Estimates for ideal, clean interfaces

[estimated r2SCAN+rVV10] P4132 Ta3Al2C(100) on I4/mmm In(001): work of separation = 2.49 J/m2
[estimated r2SCAN+rVV10] film of Pt6Si5(001) on cubic CdS(110) (remark: this method failed a lab check: work of separation): work of separation = 1.06 J/m2
[estimated r2SCAN+rVV10] film of Ir(111) on ZrNi3(10-11): work of separation = 4.84 J/m2
[estimated r2SCAN+rVV10] film of Rh(111) on TlBr(100) (remark: this method failed a lab check: work of separation): work of separation = 0.83 J/m2
[estimated r2SCAN+rVV10] P6/mmm ZrB2(11-20) on Fm-3m TiN(100): work of separation = 2.52 J/m2
[estimated r2SCAN+rVV10] film of Cu(100) on WC(10-11): work of separation = 3.51 J/m2
[estimated r2SCAN+rVV10] Be(0001) on an anti-CdI2-type Ta2C(0001) substrate (remark: this method has passed no lab check, and failed one on pairs that react): work of separation = 4.64 J/m2
[estimated r2SCAN+rVV10] film of AuSn(0001) on ErMg(100): work of separation = 3.35 J/m2
[estimated r2SCAN+rVV10] film of LaMg3(110) on ferroelectric orthorhombic ZrO2(110) (remark: this method failed a lab check: work of separation): work of separation = 1.92 J/m2
[estimated r2SCAN+rVV10] film of IrSi(101) on LaP(100) (remark: this method failed a lab check: work of separation): work of separation = 1.83 J/m2
[estimated r2SCAN+rVV10] Fm-3m Ag(111) on Fm-3m NaF(100) (remark: this method failed a lab check: work of separation): work of separation = 0.37 J/m2
[estimated r2SCAN+rVV10] Li(110) on a TiO2(110) (rutile type) substrate (remark: this method failed a lab check: a work of adhesion's change between two substrates): work of separation = 2.45 J/m2
[estimated r2SCAN+rVV10] P-6m2 WC(10-10) on P-3m1 CaMg2Sb2(10-11) (remark: this method failed a lab check: work of separation): work of separation = 1.23 J/m2
[estimated r2SCAN+rVV10] Sn(100) on C(110) (diamond structure) (remark: this method failed its lab check): work of separation = 2.33 J/m2
[estimated r2SCAN+rVV10] Fm-3m YP(100) on P42/mnm MoO2(100): work of separation = 1.02 J/m2
[estimated r2SCAN+rVV10] film of HoHg(111) on Fe2O3(0001) (remark: this method failed a lab check: work of separation): work of separation = 3.84 J/m2
[estimated r2SCAN+rVV10] film of In(101) on Sc2S3(001) (remark: this method failed a lab check: work of separation): work of separation = 0.63 J/m2
[estimated r2SCAN+rVV10] P21212 Pd7Se4(010) on R-3m CdCN2(01-12) (remark: this method failed a lab check: work of separation): work of separation = 0.99 J/m2
[estimated r2SCAN+rVV10] film of NbGe2(10-11) on As2Te3(100) (remark: this method failed a lab check: work of separation): work of separation = 0.79 J/m2
[estimated r2SCAN+rVV10] film of TiN(100) on Ta2Si(101): work of separation = 2.91 J/m2
[estimated r2SCAN+rVV10] film of hexagonal C(0001) on TaC(100): work of separation = 0.61 J/m2
[estimated r2SCAN+rVV10] film of RhTe(10-10) on Ga2AsP(001) [zincblende (100)] (remark: this method failed a lab check: work of separation): work of separation = 0.46 J/m2
[estimated r2SCAN+rVV10] film of TbAs(100) on K2MgH4(001) (remark: this method failed a lab check: work of separation): work of separation = 0.6 J/m2
[estimated r2SCAN+rVV10] I4/mcm Co2B(101) on Pnma Pd3B(110): work of separation = 3.78 J/m2
[estimated r2SCAN+rVV10] film of ScSi(010) on CdCN2(11-20) (remark: this method failed a lab check: work of separation): work of separation = 1.73 J/m2
[estimated r2SCAN+rVV10] film of Sb2Te(0001) on HfGe2(021): work of separation = 0.67 J/m2
[estimated r2SCAN+rVV10] film of TbMg(110) on LaGaO3(100) (remark: this method failed a lab check: work of separation): work of separation = 2.35 J/m2
[estimated r2SCAN+rVV10] P4/mmm MnPt(101) on P63/mmc Hf(0001): work of separation = 4.28 J/m2
[estimated r2SCAN+rVV10] film of BaSnF6(01-12) on cubic ZrO2(110): work of separation = 1.65 J/m2
[estimated r2SCAN+rVV10] film of YPt3(100) on Ca2SiO4(100) (remark: this method failed a lab check: work of separation): work of separation = 1 J/m2
[estimated r2SCAN+rVV10] film of SrNb4O6(001) on CuAl(11-2): work of separation = 1.32 J/m2
[estimated r2SCAN+rVV10] film of Co2FeAl(111) on AlAs(111)A (remark: this method failed a lab check: work of separation): work of separation = 3.09 J/m2